Ag2 Ga9 Y3 (Immm); ML-r²SCAN; lowest plasmon energy 14 eV
Ca1 Ir2 P1 Si1 (I4mm); ML-r²SCAN; lowest plasmon energy 18 eV
Ag1 Ca1 In1 Mg1 Si1 Ti3 (R3m); ML-r²SCAN; lowest plasmon energy 13 eV
Au4 Cu1 Zn3 (I4/mmm); ML-r²SCAN; lowest plasmon energy 12 eV
Sb3 Se1 Tl4 (Cmmm); ML-r²SCAN+rVV10; lowest plasmon energy 12 eV
Co1 Ge2 Nb3 Yb3 (P6₃/mmc); ML-r²SCAN; lowest plasmon energy 17 eV
Tl3NdO7 (Cmcm); ML-r²SCAN; lowest plasmon energy 4 eV
Hf1 Nb1 Ni1 P1 (P2₁/m); ML-r²SCAN; lowest plasmon energy 20 eV
Cd1 Ni6 Pd3 Y2 (Fmm2); ML-r²SCAN; lowest plasmon energy 10 eV
Ga1 Ni2 Sc2 (Immm); ML-r²SCAN; lowest plasmon energy 14 eV
Ca3 Mg1 O1 (Pm-3m); ML-r²SCAN+rVV10; lowest plasmon energy 3 eV
La5Ga4Ge (P4/mmm); ML-r²SCAN; lowest plasmon energy 12 eV